Within ML-r²SCAN+rVV10, Cs4TeSeS4 in Cmc21 is found to have a m_e* of 0.91 m0.
Within ML-r²SCAN+rVV10, RbLiTiCl6 in P312 is found to have a m_e* of 12.8 m0.
Within ML-r²SCAN, RaMg2Sn2O7 in I4/mmm is found to have a m_e* of 0.30 m0.
Within ML-r²SCAN, BiRhS in P213 is found to have a m_e* of 1.20 m0.
RbMgAsO4 in F-43m was studied in ML-r²SCAN, where its m_e* equals 0.47 m0.
Sr3Cu2O4 in C2 was studied in ML-r²SCAN, where its m_e* equals 1.03 m0.
Within ML-r²SCAN, Nd8MnCr7O24 in P-1 is found to have a m_e* of 4.3 m0.
Ca3ZnSe4 in Pmn21 was studied in ML-r²SCAN, where its m_e* equals 0.34 m0.